At the ML-r2SCAN and r2SCAN+rVV10 level, ZnSi2NiAg4Te6S2 [Cm, monoclinic] shows a static dielectric constant of 12.7.
According to ML-r2SCAN and r2SCAN+rVV10, SrSe2 [C2/c, monoclinic] has a static dielectric constant of 11.9.
At the ML-r2SCAN level, sodium hexathiohypodiphosphate (Na4P2S6) [C2/m, monoclinic] shows a static dielectric constant of 6.7.
According to ML-r2SCAN, TiMnIrGe [F-43m, cubic] has a static dielectric constant of 55.4.
According to ML-r2SCAN and r2SCAN+rVV10, magnesium selenide (MgSe) [P3_221, trigonal] has a static dielectric constant of 9.0.
According to ML-r2SCAN and r2SCAN+rVV10, Tl8SiSn3Te3F9 [C2/c, monoclinic] has a static dielectric constant of 28.6.
According to ML-r2SCAN+U+rVV10 and HSE06, MgNiF6 [R-3m, rhombohedral] has a static dielectric constant of 5.23.
At the ML-r2SCAN level, Li2NiOF2 [I4/mmm, tetragonal] shows a static dielectric constant of 11.0.
According to ML-r2SCAN, Na4CdOF4 [P4_2/m, tetragonal] has a static dielectric constant of 7.2.
According to ML-r2SCAN, strontium tungstate (SrWO4) [I4_1/a, tetragonal] has a static dielectric constant of 8.9.
According to ML-r2SCAN and HSE06, Y9Mn4In3Ga4Se28 [P-1] has a static dielectric constant of 15.1.
At the ML-r2SCAN+U and HSE06 level, Sr2TiWO6 [P-1, triclinic] shows a static dielectric constant of 33.3.
At the ML-r2SCAN level, Cu2CdGeSe2S2 [C2, monoclinic] shows a static dielectric constant of 12.6.
According to ML-r2SCAN and r2SCAN+rVV10, Zn(ClO3)2·2H2O [P2_1/c, monoclinic] has a static dielectric constant of 5.61.
According to ML-r2SCAN+U and HSE06, Na2FeAtO6 [P2_1/c, monoclinic] has a static dielectric constant of 21.6.
According to ML-HSEsol, MgAl2Te4 [I-4, tetragonal] has a static dielectric constant of 8.5.
According to ML-r2SCAN+U and HSE06, Ca2CoMoO6 [P21/m] has a static dielectric constant of 28.9.
According to ML-r2SCAN, GdTiNbO6 [P-1] has a static dielectric constant of 22.9.
At the ML-r2SCAN+U and HSE06 level, SrFe2(AsO4)2 [P1, triclinic] shows a static dielectric constant of 12.0.
According to ML-r2SCAN and r2SCAN+rVV10, CaAsS [Pnna, orthorhombic] has a static dielectric constant of 13.3.
At the ML-r2SCAN+U, with HSE06's ε∞ level, Ba6Ti2S5O5 [Amm2, orthorhombic] shows a static dielectric constant of 17.1.
According to ML-r2SCAN, K8Ca3Ni3H15Br5 [Pmm2, orthorhombic] has a static dielectric constant of 8.2.
At the ML-r2SCAN level, Ca2OCl2 [Ibam, orthorhombic] shows a static dielectric constant of 9.8.
At the ML-r2SCAN level, Hg2LaTaO6 [R-3, rhombohedral] shows a static dielectric constant of 59.1.
According to ML-PBE0, LaHfNbO6 [P312, trigonal] has a static dielectric constant of 29.3.
At the ML-r2SCAN level, Hg2GeSiP4 [I-4, tetragonal] shows a static dielectric constant of 17.3.
At the ML-r2SCAN level, SrCe2Se4 [I-42d, tetragonal] shows a static dielectric constant of 22.2.
According to ML-r2SCAN, BaCa2Ti2H14 [I4/mmm, tetragonal] has a static dielectric constant of 12.4.
According to ML-r2SCAN+U, uranyl molybdate (UMoO6) [P4/n, tetragonal] has a static dielectric constant of 12.6.
According to ML-r2SCAN+U and HSE06, Ba2AlOF6 [Cc] has a static dielectric constant of 9.9.
According to ML-r2SCAN, KNbTe2 [P6_3/mmc, hexagonal] has a static dielectric constant of 14.9.
At the ML-HSEsol level, BeInGaTeAs2 [Cmc2_1, orthorhombic] shows a static dielectric constant of 11.8.